Provenance: each value below was estimated by a machine-learned model emulating the named method, and none was calculated or measured. Some random noise has been added.

Surrogate HSE06 binding energy (positive if they attract) (between neutral defects) for Cd on Ge's site next to interstitial Pt in diamond-cubic Ge (Fd-3m): 1.64 eV.
Surrogate HSE06 predicts the complex binding energy (neutral defects, positive if bound) for the B-Nb pair (B_Ge–Nb_i) in zinc-blende Si0.5Ge0.5 (F-43m, No. 216, ordered alloy structure) to be about 1.3 eV.
Based on surrogate HSE06, the attachment energy (one extra neutral interstitial joining a neutral cluster, positive if bound) for the Cl interstitial trapped by a vacancy whose nearest neighbours include one Zn in Si-I is estimated at 4.2 eV.
In this work, the overall binding energy for a single Mg3InV defect in diamond-cubic germanium (remark: all defects neutral) at the surrogate HSE06 level is 4.44 eV.
Evaluating the E_bind (neutral pair from neutral constituents, positive means attraction) for Ba on Si's site next to Ru on Si's site in zinc-blende SiGe (F-43m, an ordered alloy) with surrogate HSE06 gives 1.13 eV.
The predicted pair binding energy (neutral pair from neutral constituents, > 0 is attractive) for the iron–rhenium complex (Fe(Si)–Re(Si)) in zinc-blende Si₀.₅Ge₀.₅ (F-43m, cubic, ordered arrangement of the alloy atoms), using surrogate HSE06, is 0.7 eV.
Evaluating the binding energy (positive if they attract) (between neutral defects) for a gold interstitial adjacent to a platinum substitutional (Au_i–Pt_Si) in diamond cubic Si (#227) with surrogate HSE06 gives 1.23 eV.
For reference, the surrogate HSE06 E_b (positive means attraction) for neutral pair from neutral constituents for O_i-Sc_Ge in zinc-blende Si0.5Ge0.5 (F-43m, #216, ordered arrangement of the alloy atoms) is about 1.7 eV.
This section concerns Ni on Ge's site next to Ni on Si's site in zinc-blende SiGe (F-43m, an ordered alloy), whose E_bind (energy cost of separating the pair) for neutral pair from neutral constituents in surrogate HSE06 is about -0.2 eV.
The surrogate HSE06 binding energy (positive if they attract) (between neutral defects) for the (Li_Ge + Ru_Ge) complex in Ge is about 1.6 eV.
System: Br on Ge's site next to Zn on Ge's site in diamond-cubic Ge (Fd-3m); functional: surrogate HSE06; binding energy of the complex for neutral pair from neutral constituents (isolated defects minus complex): 2.1 eV.
